Approximate values from a learned model for possibly hypothetical materials (not simulated directly):

With ML-r2SCAN+rVV10, we obtain for amorphous B63Y37 oxide (remark: a learned potential made the glass) an average number of nearest neighbors per cation of 4.64.
With ML-r2SCAN+rVV10, we obtain for amorphous Ta49Co35Nb16 oxide (remark: a learned potential made the glass) an average number of nearest neighbors per cation of 5.38.
Calculations on amorphous Zr0.53Lu0.33Hf0.14O1.83 with ML-r2SCAN+rVV10 (remark: a learned potential made the glass) yield an average number of nearest neighbors per cation of 6.38.
With ML-r2SCAN+rVV10, we obtain for amorphous Ta85Hf15 oxide (remark: a learned potential made the glass) an average number of nearest neighbors per cation of 5.75.
With ML-r2SCAN+rVV10, we obtain for amorphous indium zinc tin oxide (Zn/(In+Zn+Sn) = 0.3, Sn/(In+Zn+Sn) = 0.18) (remark: a learned potential made the glass) an average number of nearest neighbors per cation of 5.28.
With ML-r2SCAN+rVV10, we obtain for amorphous silicon zirconium oxynitride (Si0.76Zr0.24O0.615N0.923) (remark: a learned potential made the glass) an average number of nearest neighbors per cation of 4.42.
Calculations on amorphous SiGeOx (Si:Ge = 91:9) with ML-r2SCAN+rVV10 (remark: a learned potential made the glass) yield an average number of nearest neighbors per cation of 4.01.
With ML-r2SCAN+rVV10, we obtain for amorphous Si68Sc22Y10 oxynitride with 40% N (remark: a learned potential made the glass) an average number of nearest neighbors per cation of 4.58.
With ML-r2SCAN+rVV10, we obtain for amorphous Mg0.55Zr0.25Ti0.2O1.45 (remark: a learned potential made the glass) an average number of nearest neighbors per cation of 5.46.
With ML-r2SCAN+rVV10, we obtain for amorphous Ga0.38Hf0.26Zn0.21Sn0.15O1.6 (remark: a learned potential made the glass) an average number of nearest neighbors per cation of 5.19.
Calculations on amorphous Si54B46 oxynitride with 47% N with ML-r2SCAN+rVV10 (remark: a learned potential made the glass) yield an average number of nearest neighbors per cation of 3.50.
Calculations on amorphous Hf0.74Al0.21La0.05O1.87 with ML-r2SCAN+rVV10 (remark: a learned potential made the glass) yield an average number of nearest neighbors per cation of 6.10.